# Predictions of a model fitted to DFT for possibly hypothetical materials (not simulated directly)

ML-r²SCAN+D3 gives amorphous Ge20Ga6Te74 (remark: a learned potential made the glass) an estimated gap without tail states of 0.92 eV.

ML-HSE06 hybrid DFT predicts that Si$_{0.57}$La$_{0.3}$Mg$_{0.13}$O$_{x}$N$_{y}$ glass (N/(N+O) = 0.34) (remark: a learned potential made the glass) has an estimated E$_{g}$ (with band tails) of 4.24 eV.

ML-HSE06 hybrid DFT predicts that Se$_{54}$Si$_{23}$Te$_{23}$ glass (remark: a learned potential made the glass) has an estimated gap without tail states of 2.16 eV.

ML-r²SCAN+D3 gives Ge$_{31}$Si$_{7}$Te$_{62}$ glass (remark: a learned potential made the glass) an estimated gap without tail states of 0.96 eV.